# Surrogate-model predictions for materials that may not exist (not simulated directly)

an ML model of the study of a defect (r²SCAN, against HSE06's band edges, with one trapped carrier's self-interaction removed) run on beta-HfB2O5, H in an interstitial position (remark: further charges may be stable) finished: formation energy of the defect with the Fermi level at mid-gap, under growth conditions that favour it = 1.48 eV